Machine-learning estimates, not calculations

a Ce (001)/rutile-type TiO$_2$ (101) stack was studied in ML-r²SCAN+rVV10 (remark: this method failed a lab check: a work of adhesion's change between two substrates), where its separation work equals 2.45 J m-2.
Within ML-r²SCAN+rVV10, the rhombohedral Bi (0001)/cubic ZrB$_{12}$ (111) interface is found to have an ideal work of separation (W$_{sep}$) of 1.16 J m-2.
Within ML-r²SCAN+rVV10, the tetragonal MoO$_2$ (100)/orthorhombic Cu$_2$SnTe$_3$ (101) interface is found to have an ideal work of separation (W$_{sep}$) of 0.55 J m-2.
Within ML-r²SCAN+rVV10, P63/mmc BaAgSb(0001) on P63/mmc MoS2(0001) is found to have an ideal work of separation (W$_{sep}$) of 0.59 J m-2.